compound & space group & system & method & result \\
\hline
tetragonal Al$_{2}$Ru & I4/mmm & at 300 K & ML-DFT (r2SCAN) & isotopically pure lattice thermal conductivity 25.4 W/(m K) \\
monoclinic CoCaLi$_{6}$Sb$_{2}$As & C2/c & temperature: 300 & ML-DFT (r2SCAN) & mean lattice thermal conductivity with one isotope of each element at 300 K by the Boltzmann equation in r2SCAN 1.70 W/(m K) \\
BeZn4Te5 & P3m1 & at 300 K & ML-r²SCAN+rVV10 & isotopically pure lattice thermal conductivity 14.8 W/(m K) \\
orthorhombic MgNa$_{2}$Se$_{2}$ & Ibam & at 300 K & ML-DFT (r2SCAN) & isotopically pure lattice thermal conductivity 1.27 W/(m K) \\
MgSi(YO3)2 & R-3 & at 300 K & ML-DFT (r2SCAN) & isotopically pure lattice thermal conductivity 4.2 W/(m K) \\
Y3O2(SeO3)2Cl & Pnma & at 300 K & ML-DFT (r2SCAN) & isotopically pure lattice thermal conductivity 1.77 W/(m K) \\
monoclinic HfPdBi$_{2}$Se$_{6}$ & P2$_{1}$/m & at 300 K & ML-r²SCAN+rVV10 & isotopically pure lattice thermal conductivity 1.58 W/(m K) \\
rhombohedral InSiN$_{3}$ & R3m & at 300 K & ML-DFT (r2SCAN) & isotopically pure lattice thermal conductivity 32 W/(m K) \\